Surrogate-model predictions

When a defect pair of interstitial Mn and a substitutional B impurity at the Si site (Mn_i–B_Si) in 4H-SiC (P63mc, No. 186) is calculated with estimated HSE06 (remark: shallow levels aren't counted), the charge-state transition level (0/1-) under the CBM is 0.19 eV.
We ran ML-HSE06 on a defect pair of interstitial vanadium and a substitutional N impurity at the O site in rhombohedral LaAlO3 (R-3c, No. 167) and found that its association energy for N_O (q = +1) + vanadium_i (q = +3) ⇌ (N_O-vanadium_i) (q = +4) (positive means attraction) is 0.61 eV.
We ran ML-estimated HSE06 on a defect pair of a substitutional Re impurity at the Ga site and a substitutional Mg impurity at the Zn site (Re_Ga–Mg_Zn) in InGaZnO4 (P2/m, No. 10) (ordered mixed crystal) and found that its association energy for Mg_Zn (q = 0) + Re_Ga (q = +3) ⇌ (Mg_Zn-Re_Ga) (q = +3) (positive means attraction) is -0.04 eV.
When a defect pair of interstitial H and interstitial Be (H_i–Be_i) in low quartz (SiO2) is calculated with surrogate HSE06, the association energy for Be_i (q = 0) + H_i (q = -1) ⇌ (Be_i-H_i) (q = -1) (positive means attraction) is 0.46 eV.